ML-HSE06 predicts that the H1 Re3 Se4(010) surface (space group No. 63) (from the bulk band edges) has an ionization potential (IP) of 5.63 eV. ML-r2SCAN gives the (111) surface of LaY2GaO6 (space group Cmc21) (from the bulk band edges) an ionization potential (IP) of 6.01 eV. ML-HSE06 predicts that the (010) surface of MgSc2S4O16 (space group C2/c) (from the bulk band edges) has an ionization potential (IP) of 10.09 eV. ML-r2SCAN+U predicts that the (011) surface of TlCrHg2F10 (space group P1) (from the bulk band edges) has an ionization potential (IP) of 8.10 eV. ML-r2SCAN predicts that the Ge5 Li6 S21 Si4(001) surface (space group No. 15) (from the bulk band edges) has an ionization potential (IP) of 6.50 eV. ML-r2SCAN+U gives the Mn1 O6 Si2 Sr1(010) surface (space group No. 15) (from the bulk band edges) an ionization potential (IP) of 5.58 eV. ML-r2SCAN predicts that the (100) surface of ScPdSb (space group F-43m) (from the bulk band edges) has an ionization potential (IP) of 3.73 eV. ML-r2SCAN predicts that the (10-14) surface of SrZr(BO3)2 (space group R-3c) (from the bulk band edges) has an ionization potential (IP) of 7.03 eV. ML-r2SCAN+rVV10 predicts that the (21-30) surface of AlAs (space group P63mc) (from the bulk band edges) has an ionization potential (IP) of 5.56 eV. ML-r2SCAN gives the Mg1 O5 Ti2(001) surface (space group No. 63) (from the bulk band edges) an ionization potential (IP) of 6.48 eV. ML-r2SCAN gives the Bi6 Ca7 Cd14 F24 Se18(001) surface (space group No. 12) (from the bulk band edges) an ionization potential (IP) of 5.67 eV. ML-HSE06 gives the O5 Sb1 Ta1(001) surface (space group No. 14) (from the bulk band edges) an ionization potential (IP) of 9.02 eV. ML-HSE06 predicts that the (10-11) surface of Ba4NiGeP4 (space group R-3c) (from the bulk band edges) has an ionization potential (IP) of 2.86 eV. ML-HSE06 gives the Bi1 Cu1 Mg1 S3(001) surface (space group No. 11) (from the bulk band edges) an ionization potential (IP) of 5.49 eV. ML-HSE06 predicts that the Cs3 S6 Sr2 U1(111) surface (space group No. 12) (from the bulk band edges) has an ionization potential (IP) of 4.37 eV. ML-r2SCAN predicts that the B1 Cs1 K2 O8 P2(0001) surface (space group No. 164) (from the bulk band edges) has an ionization potential (IP) of 5.47 eV.